Machine-learning estimates, not calculations

ceria (CeO2) [Fm-3m], Ti_Ce-V_O pair by estimated HSE06 -> binding energy for all-neutral constituents 0.54 eV
wurtzite GaN, Ti_Ga-Zn_Ga complex by ML-estimated HSE06 -> reaction energy gain for Ti_Ga(+1) + Zn_Ga(-1) → Ti_Ga–Zn_Ga(0) 0.62 eV